Rough figures, taken from calculations and perturbed at random

crystal, symmetry, system, method, remark, result
monoclinic HfO2, -, Ti_Hf–Si_Hf center, approximate HSE06, -, acceptor level (0/−1) above Ev 3.59 eV
HfZrO4, Pc, "C on O's site next to F on O's site, an ordered alloy", approximate HSE06, the host may rearrange around C_O–F_O(+5), transition level (+5/+3) above Ev 2.63 eV